In place of calculations or measurements, all entries below give a machine-learned model's estimate of what the named method would yield. Some random noise has been added.

Note on a substitutional B atom where Hf meets Si(001) (remark: an idealized interface): dopant segregation energy with ML-r²SCAN is about -0.81 eV.
In the ML-r²SCAN description of the Co(0001)-on-rutile-type TiO$_2$(101) interface carrying a sheet density of 9.3e14 Zr atoms per cm² (remark: not checked against measurements), the work of separation (relaxed, with the impurity staying on whichever surface gives the lower energy) is 2.8 J m⁻².
Within the ML-HSE06 approximation, the total binding energy for a vacancy with one Te and one Ga on neighbouring lattice sites in diamond cubic Si (Fd-3m) (remark: all defects neutral) takes the value about 4.4 eV.
Q: What is the ML-r²SCAN interface segregation energy (lowest-energy interface site minus semiconductor bulk site) for one B atom in place of a host Si atom sitting between the NbSi$_2$ film and the SiGe(001) surface (remark: an idealized interface)? A: about -0.7 eV.
The ML-HSE06 functional places the interstitial trapping energy (energy before capture minus energy after, neutral charge states throughout) for one B atom in an interstitial position trapped by the Si3V complex in α-Ge at about 6.29 eV.
The table lists the ML-HSE06 binding energy (positive if they attract) (between neutral defects) for Ni on Al's site next to interstitial C in wurtzite AlN (P63mc) as 2.6 eV.
ML-r²SCAN predicts the dopant segregation energy (positive if the dopant prefers the semiconductor interior to every interface site) for an extra O atom between lattice sites sitting between the AuZn film and the Ge(001) surface (remark: an idealized interface) to be about -1.2 eV.
The ML-r²SCAN data give the segregation energy per dopant atom for an interface between Sc$_5$Pb$_3$ (relaxed from COD 2310215) and Ge(001) containing substitutional S on the Ge site (remark: an idealized interface) as about -3.79 eV.
Next is interstitial Au next to interstitial Fe in Cu2O (Pn-3m), where ML-HSE06 puts the E_bind for neutral defects (> 0 is attractive) at about 2.45 eV.
For the (Cl(Si)–Sn(Si)) defect complex in silicon-I, the E_bind for neutral pair from neutral constituents (positive means attraction) expected from ML-HSE06 is 0.90 eV.
For the vacancy-centred BBe3V cluster in α-Ge, we find the ML-HSE06 total neutral-cluster binding energy to be 1.7 eV.
The interstitial binding energy (relative to the existing neutral cluster and a distant neutral interstitial, positive if bound) for a complex of one vacancy and four C on adjoining lattice sites in α-Ge after capturing the Al interstitial, according to ML-HSE06, is about 5.70 eV.
Checked the ML-r²SCAN relaxed interfacial work of separation for Cr(110) on N-ended tungsten carbide-type TaN(0001) with a sheet density of 1.3e15 Mn atoms per cm² trapped beneath the film (remark: not checked against measurements) and got 4.38 J m⁻².
